Estimated by a model fitted to DFT

rutile TiO2, diffusion of Ti-site Lu via Ti vacancies, -5 charge state | surrogate HSE06 | migration barrier: 2.11 eV
2H-MoS2, (F_S–Se_S) defect complex | ML-predicted HSE06 | binding energy (Fermi energy at mid-gap, energy cost of separating the pair): 0.05 eV
4H-SiC, (V_Si–Fe_i) defect complex | estimated HSE06 (remark: shallow levels aren't counted) | (-1/-2) level's depth below the conduction band minimum: 0.89 eV
alpha-Al2O3, (Li_Al–Sn_Al) defect complex | surrogate HSE06 | binding energy (Li_Al (q = -2) + Sn_Al (q = -1) ⇌ (Li_Al–Sn_Al) (q = -3), energy cost of separating the pair): -0.57 eV
cubic In2O3, (I_O–S_O) defect complex | ML-HSE06 | binding energy (I_O (q = +1) + S_O (q = +4) ⇌ (I_O–S_O) (q = +5), energy cost of separating the pair): -0.71 eV
rutile GeO2, As_i migration, +1 charge state | ML-estimated HSE06 | migration barrier: 0.63 eV
ZrO2 in P21/c, Sn migration by the interstitial mechanism, monoclinic, charge +2 | ML-predicted r²SCAN | migration barrier: 2.39 eV
2H-WS2, (Ti_W–Zr_W) defect complex | ML-HSE06 (remark: shallow levels aren't counted) | (-2/-3) level relative to the valence band maximum: 1.32 eV
sinoite (Si2N2O), (C_i–Ni_i) defect complex | ML-predicted HSE06 | binding energy (C_i (q = -2) + Ni_i (q = 0) ⇌ (C_i–Ni_i) (q = -2), energy cost of separating the pair): 1.27 eV
wurtzite GaN, (Nb_Ga–Li_i) defect complex | ML-HSE06 | binding energy (neutral defects, energy cost of separating the pair): 0.27 eV
wurtzite AlN in P6_3mc, hexagonal, (O_N–Y_Al) defect complex | ML-HSE06 | binding energy (O_N (q = -1) + Y_Al (q = 0) ⇌ (O_N–Y_Al) (q = -1), energy cost of separating the pair): 0.95 eV
Cu2O in Pn-3m, cubic, (N_O–V_O) defect complex | ML-predicted HSE06 (remark: shallow levels aren't counted) | (+1/0) level's depth below the conduction band minimum: 1.83 eV
HfSiO4 in I4_1/amd, tetragonal, (Be_Si–In_Si) defect complex | surrogate HSE06 (remark: shallow levels aren't counted) | (-1/-2) level relative to the valence band maximum: 2.03 eV
InGaZnO4 in P2/m, monoclinic, (Zr_Zn–O_i) defect complex, alloy in an ordered configuration | ML-predicted HSE06 (remark: shallow levels aren't counted) | (+2/0) level relative to the valence band maximum: 1.75 eV
monoclinic HfO2 in P2_1/c, monoclinic, (La_Hf–Na_i) defect complex | estimated HSE06 (remark: shallow levels aren't counted) | (+1/0) level relative to the valence band maximum: 0.59 eV
zinc-blende ZnSe, S_i migration, -2 charge state | ML-predicted HSE06 | migration barrier: 1.06 eV
zircon-type ZrSiO4, Br_i migration, +3 charge state | surrogate r²SCAN | migration barrier: 1.08 eV
cubic Sc2O3 in Ia-3, C on O's site next to F on O's site | ML-HSE06 (remark: shallow levels aren't counted) | (+3/+2) level's depth below the conduction band minimum: 3.02 eV
zinc-blende Si0.5Ge0.5, defect pair of substitutional Se on the Si site and vanadium at an interstitial site, alloy in an ordered configuration | ML-HSE06 | binding energy (Se_Si (q = +1) + vanadium_i (q = +1) ⇌ (Se_Si–vanadium_i) (q = +2), energy cost of separating the pair): 0.22 eV
α-quartz SiO2 in P3_221, trigonal, (Y_Si–Fe_i) defect complex | estimated HSE06 | binding energy (Y_Si (q = 0) + Fe_i (q = +1) ⇌ (Y_Si–Fe_i) (q = +1), energy cost of separating the pair): 2.59 eV
monoclinic Ga2O3, (Zr_Ga–F_i) defect complex | ML-estimated HSE06 | binding energy (Zr_Ga (q = +1) + F_i (q = 0) ⇌ (Zr_Ga–F_i) (q = +1), energy cost of separating the pair): 0.45 eV
periclase (MgO), (Br_O–Sc_Mg) defect complex | estimated HSE06 | binding energy (Br_O (q = +1) + Sc_Mg (q = +1) ⇌ (Br_O–Sc_Mg) (q = +2), energy cost of separating the pair): -0.49 eV
zinc-blende BN, (F_N–Be_i) defect complex | ML-HSE06 | binding energy (F_N (q = -1) + Be_i (q = 0) ⇌ (F_N–Be_i) (q = -1), energy cost of separating the pair): 3.2 eV
ordered Hf0.5Zr0.5O2 in Pc, monoclinic, (C_Hf–W_Hf) defect complex, alloy in an ordered configuration | ML-HSE06 (remark: shallow levels aren't counted) | (+3/+2) level's depth below the conduction band minimum: 4.96 eV
zinc-blende BAs, Mo_i migration, +4 charge state | ML-predicted r²SCAN | migration barrier: 2.63 eV
zinc-blende InP, (Nb_In–C_i) defect complex | surrogate HSE06 (remark: shallow levels aren't counted) | (+1/0) level's depth below the conduction band minimum: 0.48 eV
diamond-cubic Ge in Fd-3m, B on Ge's site next to Li on Ge's site | ML-HSE06 (remark: shallow levels aren't counted) | (0/-1) level relative to the valence band maximum: 0.02 eV
cubic diamond (C), (H_C–N_i) defect complex | estimated HSE06 (remark: shallow levels aren't counted) | (-1/-2) level's depth below the conduction band minimum: 1.77 eV
rutile SnO2, (Sb_Sn–Co_i) defect complex | estimated HSE06 (remark: shallow levels aren't counted) | (+4/+3) level relative to the valence band maximum: 0.2 eV
diamond cubic Si in Fd-3m, cubic, (Se_Si–Cu_i) defect complex | ML-estimated HSE06 | binding energy (Se_Si (q = +1) + Cu_i (q = +1) ⇌ (Se_Si–Cu_i) (q = +2), energy cost of separating the pair): -0.14 eV
β-Si3N4, (Ca_Si–O_N) defect complex | estimated HSE06 (remark: shallow levels aren't counted) | (0/-1) level's depth below the conduction band minimum: 4.7 eV
A-La2O3, (Be_La–V_La) defect complex | ML-predicted HSE06 | binding energy (Be_La (q = 0) + V_La (q = -1) ⇌ (Be_La–V_La) (q = -1), energy cost of separating the pair): 0.83 eV